Ta6Zr3SrN6S6 (#162) / ML-r2SCAN meta-GGA / modulus of rigidity: 59 GPa
Ga6ZnAg2Ti3 (#123) / ML-r2SCAN+rVV10 / modulus of rigidity: 63 GPa
HoTi3Ge6Bi4Sb2 (P4/mmm) / ML-r2SCAN+rVV10 / modulus of rigidity: 39.9 GPa
Sc2O5C (#15) / ML-r2SCAN meta-GGA / modulus of rigidity: 70 GPa
Rh6Cu6Ti3Hf (#139) / ML-r2SCAN meta-GGA / modulus of rigidity: 78 GPa
TlAl3B4O12 (#155) / ML-r2SCAN+rVV10 / modulus of rigidity: 100 GPa
Ca18Y10Si12Au5 (Fm-3m) / ML-r2SCAN meta-GGA / modulus of rigidity: 34.4 GPa
CuMgAg (#63) / ML-DFT (PBEsol) / modulus of rigidity: 31.8 GPa